{"formula": "Sr₂PuGa₁₀Rh₂", "sg": "P6₃/m, hexagonal", "xc": "ML-r²SCAN", "best-axis ρλ [×10⁻¹⁶ Ω m²]": 26.1}